Estimates, from a fitted model

Columns: ML-estimated rigidity modulus [gigapascals]; ML-estimated heat of formation [eV per atom]; ML-estimated elastic modulus [gigapascals]; ML-estimated compression modulus [GPa]
CoB2 | 140 -0.19 343 255
Be$_{2}$Ge$_{2}$P$_{3}$Sb | 56 -0.23 136 82
AuI$_{3}$ (gold(III) iodide) (space group #14) | 6.7 -0.06 18.0 12.8
In$_{3}$IrRh | 55 -0.39 144 139
Mg1.96Zn0.04Si0.79Sn0.2Sb0.01 | 43 -0.23 98 52
FeS$_{4}$Sb | 26 -0.35 65 41.0
LaV5Ge7 | 90 -0.39 211 126
Sm2BaAl2O7 (space group I4/mmm) | 100 -3.63 241 159
Cd6HfSi4 | 41 -0.08 105 80
Zr0.33Lu0.67 | 30 -0.09 78 57
As$_{2}$BaCaZn | 31 -1.08 74 47.2
As$_{3}$Mg$_{4}$Na | 24 -0.73 59 41.1
Co$_{0.94}$Ni$_{0.06}$ | 79 0.00 209 185
Ge$_{2}$Ni$_{3}$ | 63 -0.32 171 166
As6O2S8.1 | 10 -0.33 24.6 13.3
V$_{0.26}$Ta$_{0.74}$ | 58 -0.02 155 185